Approximate values from a learned model.

Calculations on the (101) surface of ZnNi(CN)4 [P42/mcm] with ML-r²SCAN+rVV10 yield a VBM depth below vacuum of 6.9 eV.
With ML-r²SCAN, we obtain for the (30-1) surface of Ge4O3S5 [P2] a VBM depth below vacuum of 6.5 eV.
Calculations on the Rb3CaCd2F9(21-30) surface [P-3m1, trigonal] with ML-r²SCAN+D4 yield a VBM depth below vacuum of 7.4 eV.
Calculations on the (11-20) surface of Cd4Se3S [P3m1] with ML-r²SCAN+rVV10 yield a VBM depth below vacuum of 6.1 eV.
With ML-r²SCAN, we obtain for the MoSi26C27(1 1 0) surface [F-43m, cubic] a VBM depth below vacuum of 5.4 eV.
With ML-r²SCAN, we obtain for the Tl3InSc2Te2Se4(0001) surface [P-3m1, trigonal] a VBM depth below vacuum of 3.7 eV.
With ML-r²SCAN, we obtain for the Sr2Mg3Br10(0 1 0) surface [C2/m, monoclinic] a VBM depth below vacuum of 7.2 eV.
Calculations on the GaRe3O12(1 0 0) surface [Ia-3, cubic] with ML-r²SCAN yield a VBM depth below vacuum of 8.8 eV.
With ML-r²SCAN, we obtain for the Cd2Si2SbP3(3 0 -1) surface [C2, monoclinic] a VBM depth below vacuum of 5.3 eV.
With ML-r²SCAN+rVV10, we obtain for the LiTlCa2O4(1 1 0) surface [I4/mmm, tetragonal] a VBM depth below vacuum of 4.8 eV.
Calculations on the AgCd2AlS4(0 1 0) surface [Pmn2_1, orthorhombic] with ML-r²SCAN yield a VBM depth below vacuum of 6.1 eV.
Calculations on the Dy2MgHfO6(1 1 1) surface [P2_1/c, monoclinic] with ML-r²SCAN+rVV10 (remark: 4f levels left out) yield a VBM depth below vacuum of 6.4 eV.
Calculations on the (102) surface of GaAs [P-421m] with ML-r²SCAN+rVV10 yield a VBM depth below vacuum of 5.2 eV.
With ML-r²SCAN, we obtain for the Li5TiP3(1 0 0) surface [C2/c, monoclinic] a VBM depth below vacuum of 4.1 eV.
With ML-r²SCAN+rVV10, we obtain for the RbSrBO3(1 0 0) surface [P2_13, cubic] a VBM depth below vacuum of 3.9 eV.
Calculations on the (110) surface of LiCl [F-43m] with ML-r²SCAN+rVV10 yield a VBM depth below vacuum of 7.8 eV.
Calculations on the (0 0 1) facet of SrO (strontium oxide) [Pnma, orthorhombic] with ML-r²SCAN+rVV10 yield a VBM depth below vacuum of 3.9 eV.
With ML-r²SCAN, we obtain for the Li3Zn2(PO4)F4(0 1 0) surface [P2_1/m, monoclinic] a VBM depth below vacuum of 6.7 eV.
With ML-r²SCAN+U+rVV10, we obtain for the BaCu4O5(0 0 1) surface [Pmmn, orthorhombic] a VBM depth below vacuum of 2.2 eV.
With ML-r²SCAN, we obtain for the CoAl3PN5(1 0 1) surface [C222_1, orthorhombic] a VBM depth below vacuum of 4.5 eV.
Calculations on the K2Li3GaO4(1 1 0) surface [Ibam, orthorhombic] with ML-r²SCAN yield a VBM depth below vacuum of 3.3 eV.
With ML-r²SCAN, we obtain for the (100) surface of LiMgN [F-43m] a VBM depth below vacuum of 3.1 eV.
Calculations on the ordered InSb0.5P0.5(1 0 2) surface [I-42d, tetragonal] with ML-r²SCAN+rVV10 yield a VBM depth below vacuum of 5.0 eV.
With ML-r²SCAN+U+rVV10, we obtain for the (10-10) facet of CuSiO3 (copper metasilicate) [P-62m, hexagonal] a VBM depth below vacuum of 7.0 eV.
With ML-r²SCAN, we obtain for the WSi2O7(2 1 1) surface [P4bm, tetragonal] a VBM depth below vacuum of 7.6 eV.
With ML-r²SCAN, we obtain for the (001) surface of Cs3SeI [Pnma] a VBM depth below vacuum of 3.1 eV.
Calculations on the La2Cu(SiO3)4(0 1 0) surface [P2_1/c, monoclinic] with ML-r²SCAN+U+rVV10 yield a VBM depth below vacuum of 6.8 eV.
With ML-r²SCAN, we obtain for the ZrSi2S6(0 1 1) surface [P2_1/c, monoclinic] a VBM depth below vacuum of 6.5 eV.
With ML-r²SCAN, we obtain for the Y3Ag6PSe7S3(0 1 0) surface [P2_1/c, monoclinic] a VBM depth below vacuum of 5.5 eV.
With ML-r²SCAN+U, we obtain for the Gd3Au5O12(0 1 1) surface [C2/c, monoclinic] a VBM depth below vacuum of 6.1 eV.
With ML-r²SCAN, we obtain for the (111) surface of Hf3MoN6 [Ia-3] a VBM depth below vacuum of 5.4 eV.
With ML-r²SCAN+rVV10, we obtain for the (1 0 0) facet of LiTcO4 (lithium pertechnetate) [I4_1/amd, tetragonal] a VBM depth below vacuum of 8.5 eV.